Machine-learning estimates, not calculations

{"compound": "ordered Hf₀.₅Zr₀.₅O₂", "space_group": "Pc", "system": "tungsten–titanium complex (W_{Zr}–Ti_{Hf}), ordered alloy structure", "method": "ML-HSE06", "E_b for (Ti_{Hf}–W_{Zr})′ formed from Ti_{Hf}′ + W_{Zr}× (positive = bound) [eV]": 0.1}